Estimates, from a fitted model

# ML-estimated bandgap [eV]; ML-estimated bulk modulus B [GPa]; ML-estimated thermal conductivity [W/(m K)]; ML-estimated shear modulus [GPa]
La2SO5 is 5.29, 98, 3.0, 40.2
IrRb2O3 is 0.54, 46.8, 1.9, 19.8
Li2Lu0.1Al1.9SiS6 is 4.31, 36.2, 2.1, 21.3
DyH2BrO2 is 5.36, 58, 1.6, 29.6
TlAs0.8Sb0.2Se2 is 1.19, 22.4, 0.44, 10.2
AlAs0.1Sb0.9 is 1.61, 58, 20, 31.7
Fe4.05Bi0.95S7 is 0.52, 65, 2.3, 38.1
Hg2CdMgSe4 is 1.14, 48.5, 0.76, 15.0
TeS3 is 1.99, 14.3, 1.6, 9.9
SrPt3O4 is 0.30, 208, 7.4, 68
Cs2SnI5.61Br0.39 (space group Fm-3m) is 1.26, 10.7, 0.38, 5.2
Rb2(N3)I is 4.67, 16.7, 1.1, 8.3
Ni0.02Mn0.18In2.4Ag0.4Te4 is 0.75, 28.6, 1.2, 13.9
SeI4 is 1.20, 9.8, 0.62, 5.3
GdTlS2 is 2.19, 46.8, 1.2, 25.1
Al0.8Y0.2N is 4.48, 168, 5.2, 88